Estimates for ideal, clean interfaces

Q: What does ML-estimated r2SCAN+rVV10 give for HfGe2(021) covered by TaN(10-10) [P-6m2]?
A: The separation work is 1.01 J/m².

Task: estimate the ML-estimated r2SCAN+rVV10 result for SrNbO3(010) covered by Ir2Si(001).
Answer: separation work 2.67 J/m²

Task: estimate the ML-estimated r2SCAN+rVV10 result for SrGa4(103) covered by TaB2(10-11).
Answer: separation work 1.73 J/m²

Q: What does ML-estimated r2SCAN+rVV10 give for Pm-3m TbHg(110) on P-6m2 WC(10-11)?
A: The separation work is 3.22 J/m².